InTl2AlSe4 (I-42m)
functional: ML-r²SCAN+rVV10 shifted to the HSE06 gap
refractive index at 589 nm (across c): 3.29

PdPbAs2O7 (C2/c)
functional: ML-DFT-r2SCAN
vibrational free energy (50 K): 68.1 meV/atom

VCoRbI6 (P312)
functional: ML-r²SCAN+U+rVV10
mean field temperature: 26.5 K

NiCa5O6 (C2/m)
functional: ML-r²SCAN+U and HSE06
highest polar longitudinal frequency: 583 cm-1

Au2InMg5 (Pbam)
functional: ML-DFT-r2SCAN
estimated band gap with spin-orbit coupling: 0.00 eV

C12H32CaO19 (C2)
functional: ML-r²SCAN + SOC
r2SCAN gap with the coupling: 5.36 eV

MoLaO4 (P21/c)
functional: ML-r²SCAN+rVV10
estimated least direct gap: 0.71 eV

AuLa10C8S (P-3m1)
functional: ML-DFT-r2SCAN
permittivity at 633 nm (ε2): 10.2

Y6GaRh3S17 (Pmm2)
functional: ML-r²SCAN+rVV10
width of hyperbolic range: 0.226 eV

Mn3Y4Gd2O6 (I4/mmm)
functional: ML-DFT-r2SCAN
size of the spin polarisation at Fermi level: 0.0 %

Pd2Ni2Zr2HfSb4 (Pm)
functional: ML-DFT-r2SCAN
permittivity at 633 nm (ε1): 6.0

Ta2CrMg2O8 (C2/c)
functional: ML-r²SCAN+U
electron density of states mass: 7.4 m_e

Sn3InIr2Y2 (Cm)
functional: ML-DFT-r2SCAN
Young's modulus: 131 GPa

Ga2InAs3 (Cc)
functional: ML-DFT-r2SCAN
hole polaron binding: 4.9 meV

PtSe2O5 (C2/c), (100) face, from the bulk band edges
functional: ML-r²SCAN+rVV10
electron affinity: 3.85 eV

Y6BiP2Se3 (R-3m)
functional: ML-r²SCAN+rVV10
interband ε2 (1 eV): 10.8